Surrogate-model predictions

## cubic C (111) with a BaNb4O6 (001) overlayer
ML-predicted r²SCAN+rVV10 results
remark: this method failed a lab check: work of separation
W_sep: 3.12 J/m^2

## Ca (100) with a TaO2 (110) overlayer
ML-predicted r²SCAN+rVV10 results
W_sep: 2.06 J/m^2

## BaSnF6 (10-10) with a CaMoO4 (001) overlayer
ML-predicted r²SCAN+rVV10 results
W_sep: 0.7 J/m^2

## Sn(100) on SiO2(100) (rutile structure)
ML-predicted r²SCAN+rVV10 results
remark: this method failed a lab check: a work of adhesion's change between two substrates
W_sep: 0.35 J/m^2

## SrTiO3 (110) with a HfB2 (10-11) overlayer
ML-predicted r²SCAN+rVV10 results
remark: this method failed a lab check: work of separation
W_sep: 1.78 J/m^2

## P63/mmc Pt2B(0001) on P4/nmm ZrSiS(001)
ML-predicted r²SCAN+rVV10 results
W_sep: 1.74 J/m^2

## WSe2 (0001) with a ThCl4 (100) overlayer
ML-predicted r²SCAN+rVV10 results
W_sep: 0.17 J/m^2

## Pm-3m HoMg(100) on Fm-3m Rb2S(110)
ML-predicted r²SCAN+rVV10 results
remark: this method failed a lab check: work of separation
W_sep: 0.8 J/m^2

## Nb5B6 (010) with a TiAlN2 (001) [rock salt (100)] overlayer
ML-predicted r²SCAN+rVV10 results
W_sep: 3.09 J/m^2

## SnNb2O6 (100) with a FeNi3 (111) overlayer
ML-predicted r²SCAN+rVV10 results
remark: this method failed a lab check: work of separation
W_sep: 1.06 J/m^2

## Cu2SnTe3 (101) with a Cu (111) overlayer
ML-predicted r²SCAN+rVV10 results
W_sep: 1.52 J/m^2

## Ba2OTe (001) with a CaSb2O6 (10-12) overlayer
ML-predicted r²SCAN+rVV10 results
W_sep: 1.13 J/m^2

## Pt6Si5 (001) with a Ti3SiC2 (0001) overlayer
ML-predicted r²SCAN+rVV10 results
W_sep: 4.72 J/m^2

## Rb2TeCl6 (100) with a Nb2Se3 (10-1) overlayer
ML-predicted r²SCAN+rVV10 results
remark: this method failed a lab check: work of separation
W_sep: 0.23 J/m^2

## Fm-3m Rb2Se(111) on Cmcm CsCuO(110)
ML-predicted r²SCAN+rVV10 results
W_sep: 0.38 J/m^2

## AlB2-type YSi2 (10-11) with an YSi (010) overlayer
ML-predicted r²SCAN+rVV10 results
W_sep: 1.82 J/m^2

## NbRh3 (100) with a Fe (100) overlayer
ML-predicted r²SCAN+rVV10 results
W_sep: 4.7 J/m^2

## MgAu (110) with a ScGe (111) overlayer
ML-predicted r²SCAN+rVV10 results
W_sep: 1.68 J/m^2

## CaWO4 (112) with a fcc Co (110) overlayer
ML-predicted r²SCAN+rVV10 results
remark: this method failed a lab check: work of separation
W_sep: 0.99 J/m^2

## Fm-3m Ir2P(100) on R-3m NaLuS2(10-14)
ML-predicted r²SCAN+rVV10 results
remark: this method failed a lab check: work of separation
W_sep: 1.87 J/m^2

## interface between Rh (001) and MgO (110) (rock salt structure)
ML-predicted r²SCAN+rVV10 results
remark: this method failed a lab check: a work of adhesion's change between two substrates
W_sep: 2.12 J/m^2

## Nb2B3 (010) with a Hf3Si2 (100) overlayer
ML-predicted r²SCAN+rVV10 results
W_sep: 4.15 J/m^2

## I4/mmm VNi3(001) on I4/mcm BaTe2(112)
ML-predicted r²SCAN+rVV10 results
remark: this method failed a lab check: work of separation
W_sep: 1.87 J/m^2

## CaMg2Bi2 (0001) with an ilmenite-type CaSnO3 (0001) overlayer
ML-predicted r²SCAN+rVV10 results
W_sep: 1.11 J/m^2